Surrogate-model predictions

estimated r²SCAN+rVV10 predicts that I-42d ZnSnAs2(110) on P63/mmc InSe(0001) has a work per unit area to separate the interface into two free surfaces of 0.19 J m⁻². estimated r²SCAN+rVV10 predicts that β-Ta2N(11-2-1) on cubic CdS(110) (remark: this method failed a lab check: work of separation) has a work per unit area to separate the interface into two free surfaces of 2.04 J m⁻².